Estimates for ideal, clean interfaces

At the ML-predicted r2SCAN+rVV10 level, B20 PdGa(100) on a tetragonal strontium orthotitanate (001) substrate (remark: this method failed a lab check: work of separation) shows a work of separation per unit area of 0.91 J/m².
At the ML-predicted r2SCAN+rVV10 level, β′-NbRu(101) on a tetragonal CuMnAs(100) substrate shows a work of separation per unit area of 3.37 J/m².
According to ML-predicted r2SCAN+rVV10, cubic strontium manganite (100) on a hexagonal gallium nitride (11-20) substrate has a work of separation per unit area of 2.98 J/m².
According to ML-predicted r2SCAN+rVV10, boron nitride (110) (zinc blende type) covered by gold(001) (remark: this method failed its lab check) has an interface separation energy of 0.8 J/m².
At the ML-predicted r2SCAN+rVV10 level, rhombohedral Sb2TeSe2(0001) on a cubic yttrium nitride (100) substrate shows a work of separation per unit area of 0.55 J/m².
At the ML-predicted r2SCAN+rVV10 level, Pt(001) on Sb2O3(100) (valentinite structure) (remark: this method failed a lab check: a work of adhesion's change between two substrates) shows an interface separation energy of 0.98 J/m².
According to ML-predicted r2SCAN+rVV10, CuPd(110) on O-ended PdCoO2(0001) (delafossite structure) (remark: this method has passed no lab check, and failed one on pairs that react) has an interface separation energy of 2.92 J/m².
At the ML-predicted r2SCAN+rVV10 level, fcc platinum(110) on a hcp osmium(0001) substrate shows a work of separation per unit area of 4.61 J/m².
According to ML-predicted r2SCAN+rVV10, orthorhombic Cu3Sn(100) on a cubic ruthenium aluminide (110) substrate has a work of separation per unit area of 3.33 J/m².
At the ML-predicted r2SCAN+rVV10 level, Pmmn CuTe(001) on R3m Ga3PO7(11-20) (remark: this method failed a lab check: work of separation) shows a work of separation per unit area of 0.26 J/m².
At the ML-predicted r2SCAN+rVV10 level, tetragonal Ta3B2(100) on an orthorhombic AuSn4(001) substrate shows a work of separation per unit area of 3.03 J/m².
At the ML-predicted r2SCAN+rVV10 level, monoclinic Nb2Se3(10-1) on a hexagonal cobalt(10-10) substrate shows a work of separation per unit area of 1.45 J/m².
At the ML-predicted r2SCAN+rVV10 level, cubic YPd3(111) on an orthorhombic V3B4(001) substrate shows a work of separation per unit area of 3.43 J/m².
At the ML-predicted r2SCAN+rVV10 level, hexagonal chromium antimonide (0001) on a hexagonal YCu5(0001) substrate shows a work of separation per unit area of 2.19 J/m².
At the ML-predicted r2SCAN+rVV10 level, cubic dititanium carbide (111) on an orthorhombic indium monosulfide (101) substrate (remark: this method failed a lab check: work of separation) shows a work of separation per unit area of 3.67 J/m².
According to ML-predicted r2SCAN+rVV10, cubic BaNbO3(110) on an orthorhombic strontium metavanadate (001) substrate (remark: this method failed a lab check: work of separation) has a work of separation per unit area of 1.22 J/m².
According to ML-predicted r2SCAN+rVV10, titanium disilicide (111) [Fddd] on an orthorhombic osmium diphosphide (010) substrate (remark: this method failed a lab check: work of separation) has a work of separation per unit area of 2.28 J/m².
According to ML-predicted r2SCAN+rVV10, Tl(0001) on TiO2-ended BaTiO3(001) (cubic perovskite structure) (remark: this method failed a lab check: a work of adhesion's change between two substrates) has an interface separation energy of 0.72 J/m².
According to ML-predicted r2SCAN+rVV10, CsCl-type HoHg(111) on a trigonal magnesium bromide (0001) substrate (remark: this method failed a lab check: work of separation) has a work of separation per unit area of 0.62 J/m².
According to ML-predicted r2SCAN+rVV10, I4/mmm TiH2(101) on Cmcm ScSi(001) has a work of separation per unit area of 1.77 J/m².
According to ML-predicted r2SCAN+rVV10, TaN-terminated tantalum nitride (10−11) (tungsten carbide type) covered by vanadium(110) (remark: this method has passed no lab check, and failed one on pairs that react) has an interface separation energy of 4.95 J/m².
At the ML-predicted r2SCAN+rVV10 level, hexagonal zinc sulfide (0001)B on a rhombohedral sodium lutetium sulfide (0001) substrate shows a work of separation per unit area of 0.36 J/m².
At the ML-predicted r2SCAN+rVV10 level, Pmmn RuB2(100) on I4/mmm Ba2ZnN2(101) (remark: this method failed a lab check: work of separation) shows a work of separation per unit area of 0.94 J/m².
At the ML-predicted r2SCAN+rVV10 level, MnP-structured palladium monosilicide (111) covered by titanium(0001) (remark: this method has passed no lab check, and failed one on pairs that react) shows an interface separation energy of 4.06 J/m².